Predictions of a model fitted to DFT for possibly hypothetical materials (not first-principles results):

ML-HSEsol run on Cu14Ag14Sb13P (P-6, No. 174) finished: estimated energy gap = 0.00 eV
ML-DFT (r2SCAN) run on FeVIrIn (Immm) finished: plasma energy = 2.96 eV